* Ti3C2Cl2/single-layer SnO: ML-r²SCAN+rVV10 unrelaxed W_sep 0.19 J/m^2
* SnAgDy (P-62m), (10-10) facet: ML-DFT-r2SCAN γ_surf 1.27 J/m^2